# Neural-network predictions for possibly hypothetical materials (not calculations)

| Crystal | Symmetry | Case | Method | Remark | Result |
|---|---|---|---|---|---|
| amorphous Sr-Si-Ti-O-N (cation ratio Sr:Si:Ti = 64:31:5, N/(N+O) = 0.35) | - | - | an ML model of a learned potential | - | mass per unit volume 4.0 g cm⁻³ |
| amorphous Fe59B31Ti10 | - | - | ML-r²SCAN | a learned potential made the glass | density (d) 6.7 g cm⁻³ |
| Mo host with Re solute at T = 800 K | - | - | ML-r²SCAN | - | free energy of grain boundary segregation -0.3 eV |
| CoAl(110) on LaAlO3(10−10) (rhombohedral perovskite structure) | - | - | ML-r2SCAN+rVV10 | this method failed a lab check | ideal work of separation 1.1 J/m^2 |
| IrSn contact on InAlAs2(110) | - | - | ML-r²SCAN | - | specific interface energy γ_i 0.7 J/m^2 |
| Bi6Ga5B5O24 | No. 4 | - | ML-HSE | - | estimated energy gap 4.5 eV |
| P4/mmm TiAlN2(001) [rock salt (100)]/Fm-3m CaO(100) junction | - | - | ML-r2SCAN+rVV10 | this method failed a lab check | ideal work of separation 0.9 J/m^2 |
| Ca(SCN)2·4H2O | No. 154 | - | ML-r2SCAN+rVV10 | - | m_e* 1.1 m0 |
| BiSr in contact with a-SiO2 | - | - | ML-r²SCAN | a learned potential made the glass | rigid work of separation 1.3 J/m^2 |
| monolayer HfS2 on Fe(110) | - | - | ML-r2SCAN+rVV10 | - | unrelaxed W_sep 1.6 J/m^2 |
| amorphous SrHfOx (Sr:Hf = 54:46) | - | - | ML-r2SCAN+rVV10 | a learned potential made the glass | Young's modulus E 80 GPa |
| YPdGa3 | I4mm | - | ML-r²SCAN | - | estimated energy gap 0.0 eV |
| Rb3ScSi3As6 | Cmcm | - | ML-r2SCAN+rVV10 | - | B_0 30 GPa |
| Th5O2 | No. 15 | (001) slab | ML-r²SCAN | - | vacuum work function 3.0 eV |
| Hf2BaO5 | No. 12 | lanthanum on the barium site | ML-HSE | further charges may be stable | E(+1/0) - E_VBM 4.9 eV |
| Ti2Ga3SiMo4P2 | No. 31 | neutral molybdenum monovacancy, molybdenum chemical potential at its upper limit | ML-r²SCAN | - | defect formation enthalpy ΔH_f 1.5 eV |
| amorphous Ge–As–Te–Se (5 at.% Ge, 14 at.% As, 13 at.% Te and 68 at.% Se) | - | - | ML-r²SCAN | a learned potential made the glass | static dielectric constant 12 |
| P4_2/nmc ZrO2(001)/Fm-3m CdO(100) interface | - | - | ML-r2SCAN+rVV10 with HSE06 band edges | - | VBM of ZrO2 relative to CdO -1.2 eV |
| interface of SrTi0.25Hf0.75O3 with BaZrO3, strained to LaSc0.5In0.5O3 (001) | - | - | an ML model of a dielectric-dependent hybrid+SOC | this method failed a lab check | CBM of BaZrO3 relative to SrHf0.75Ti0.25O3 0.3 eV |
| PtPdNiTi | No. 119 | (001) slab | ML-RPBE | - | E_ads(O) from RPBE -0.3 eV |
| LaPtIn | P-62m | - | ML-r²SCAN | - | intrinsic resistivity at 300 K 65 μΩ cm |
| PtNiF6 | No. 148 | oxygen on the fluorine site | ML-HSE | further charges may be stable | E(0/−1) - E_VBM 3.2 eV |
| MnCa3Se4 | No. 215 | Ca–Mn antisite pair, charge: 0 | ML-r2SCAN+rVV10 | - | formation energy of a close antisite pair 0.4 eV |
| Fd-3m LiZn(110) on Fm-3m TiN(100) | - | - | ML-r2SCAN+rVV10 | this method failed a lab check | ideal work of separation 1.3 J/m^2 |